Estimated by a model fitted to DFT

compound & theory & remark & work of separation [J/m²] \\
\hline
Cs2PtCl6 (110) covered by hexagonal CdS (11-20) & ML-predicted r2SCAN+rVV10 & - & 0.2 \\
orthorhombic Ni$_2$Si(100) grown on TaN(10$\bar{1}$1) (P$\bar{6}$m2) & ML-predicted r2SCAN+rVV10 & - & 4.5 \\
Pnma Ir2Si(010) on F-43m BeSe(100) & ML-predicted r2SCAN+rVV10 & this method failed a lab check: work of separation & 1.5 \\
orthorhombic Mg$_2$SiO$_4$(101) grown on cubic ZnSe(100) & ML-predicted r2SCAN+rVV10 & - & 1.4 \\